Estimated by a model fitted to DFT

estimated HSE predicts that the (Cr_i–Sr_Hf) defect complex in monoclinic hafnium dioxide has an association energy for (Sr_Hf–Cr_i)^2- formed from Sr_Hf^2- + Cr_i^0 (energy cost of separating the pair) of 0.39 eV. ML-estimated HSE gives N on C's site next to interstitial Li in 3C-SiC (F-43m) an association energy for neutral defects (energy cost of separating the pair) of -0.25 eV. ML-HSE predicts that the (O_i–C_O) defect complex in alpha-aluminium oxide (R-3c, No. 167) has an association energy for (C_O–O_i)^+ formed from C_O^+ + O_i^0 (energy cost of separating the pair) of 3.76 eV. ML-estimated HSE predicts that the (Fe_i–Hf_Ga) defect complex in wurtzite gallium(III) nitride (P63mc, No. 186) has an association energy for (Hf_Ga–Fe_i)^+ formed from Hf_Ga^+ + Fe_i^0 (energy cost of separating the pair) of 0.27 eV.